A machine-learned model estimated all of the following values to approximate the stated functional; they are not calculations or measurements. Some random noise has been added.

Property: minimum segregation energy (interface minus semiconductor interior, at the most favourable site); system: an interface between Ti5Si3 and Ge(110) containing substitutional As on the Ge site (remark: an idealized interface); surrogate r2SCAN value: about -1.6 eV.
Applied to the TiN(001)/Si-ended A15-type V3Si(111) interface with N at a dose of 9.7e14 cm^-2 (remark: this method has passed no lab check, and failed one on pairs that react), surrogate r2SCAN+rVV10 gives the work of separation (relaxed separated slabs minus the joined interface, per unit area, with the impurity on its preferred side) as about 0.86 J/m².
The value we adopt for the surrogate r2SCAN dopant segregation energy (positive if the dopant prefers the semiconductor interior to every interface site) of the vanadium interstitial at the interface of amorphous Zr0.9Y0.1O1.95 on Si(001) (remark: an idealized interface; a learned potential made the glass) is -0.4 eV.
The entry for a single Ag interstitial at the Au/Ge(111) interface (remark: an idealized interface) records the surrogate r2SCAN minimum segregation energy (interface minus semiconductor interior, at the most favourable site) as -1.45 eV.
We report the surrogate HSE06 full dissociation energy (cost of separating the cluster into a vacancy and individual dopants, all neutral) for a single SbSn2V defect in silicon as 3.1 eV.
Checked the surrogate r2SCAN interface segregation energy (lowest-energy interface site minus semiconductor bulk site) for the vanadium interstitial at the boundary between Si(111) and a film of VIr (remark: an idealized interface) and got -1.5 eV.
